Rough figures, taken from calculations and perturbed at random.

In this work, the energy relative to the main interface site (as an interstitial, in the interior of Si0.75Ge0.25) for the O interstitial at the interface between the Si layer and the underlying Si0.75Ge0.25(001) (1.66×10¹⁴ per cm²) (remark: the alloy is an ordered stand-in; a nearly equal site gives another shift) at the approximate r2SCAN level is 0.0 eV.
The energy relative to the main interface site (in place of Ga, in the fourth atomic layer of GaAs) obtained with approximate r2SCAN for iron sitting on aluminum or gallium sites where the Al0.5Ga0.5As layer meets the underlying GaAs(001) (1.56×10¹⁴ per cm²) is about -0.1 eV.
Approximate r2SCAN energy relative to the main interface site (in place of As, in the fourth atomic layer of GaAs) for Sb_As at the In0.25Ga0.75As/GaAs(001) interface (1.56×10¹⁴ per cm²): about -0.04 eV.
Modelling Mn in place of Ga or In at the interface of In0.5Ga0.5As on InP(001) (1.43×10¹⁴ per cm²) with approximate r2SCAN, one finds that the energy relative to the main interface site (in place of Ga, in the second atomic layer of In0.5Ga0.5As) is about -0.1 eV.
Question: For Mg in place of Ge or Si at the interface of Ge on Si0.25Ge0.75(001) (1.59×10¹⁴ per cm²) (remark: the alloy is an ordered stand-in), what is the energy relative to the main interface site (in place of Ge, in the second atomic layer of Ge) in approximate HSE06? Answer: about -0.01 eV.
In this work, the energy relative to the main interface site (in place of As, in the eighth atomic layer of GaAs) for O_As at the Al0.25Ga0.75As/GaAs(001) interface (1.56×10¹⁴ per cm²) at the approximate r2SCAN level is about 0.52 eV.
The table lists the approximate r2SCAN energy relative to the main interface site (in place of Ga, in the interior of In0.25Ga0.75N) for beryllium sitting on gallium or indium sites where the In0.25Ga0.75N layer meets the underlying GaN(0001) (2.85×10¹⁴ per cm²) as about -0.1 eV.
Within the approximate HSE06 approximation, the energy relative to the main interface site (in place of Ga, in the second atomic layer of In0.25Ga0.75As) for tin sitting on gallium or indium sites where the In0.25Ga0.75As layer meets the underlying GaAs(001) (1.56×10¹⁴ per cm²) takes the value -0.07 eV.
Going by approximate r2SCAN, the energy relative to the main interface site (in place of Si, in the sixth atomic layer of Si) for B replacing Ge or Si at the interface between Si0.5Ge0.5 and the Si(001) substrate (1.69×10¹⁴ per cm²) (remark: the alloy is an ordered stand-in) should be about 0.1 eV.
With exchange and correlation described by approximate r2SCAN, the energy relative to the main interface site (in place of Ga, in the eighth atomic layer of GaAs) for aluminum sitting on gallium or indium sites where the In0.5Ga0.5P layer meets the underlying GaAs(001) (1.56×10¹⁴ per cm²) is 0.1 eV.
If approximate HSE06 is used for Te_N at the Al0.25Ga0.75N/GaN(0001) interface (2.85×10¹⁴ per cm²), the resulting energy relative to the main interface site (in place of N, in the interior of GaN) is 0.02 eV.
